# Predictions of a model fitted to DFT for real and hypothetical materials

ML-r2SCAN gives Ba2RhPtSi4 in Amm2 a plasma frequency of 4.0 eV.

ML-r2SCAN predicts that Dy2ZnGa2 in P-3m1 has a plasma frequency of 3.2 eV.